Crystal & Symmetry & Method & Heat of formation [eV per atom] \\
\hline
LiPtIn & F-43m & ML-r2SCAN+rVV10 & -0.61 \\